Rough figures, taken from calculations and perturbed at random

{"compound": "HfZrO4", "space_group": "Pc", "system": "Sc on Hf's site next to Si on Hf's site, an ordered alloy", "method": "approximate HSE06", "remark": "some electrons of Sc_Hf–Si_Hf(-2) may be the host's own; some electrons of Sc_Hf–Si_Hf(-3) may be the host's own", "transition level above valence band (-2/-3) [eV]": 4.86}